{"formula": "titanium scandium silicide (Ti₃Sc₂Si)", "sg": "P4/mmm", "case": "(103) face", "xc": "ML-DFT-r2SCAN", "directionally averaged tensile surface stress [N/m]": 1.11}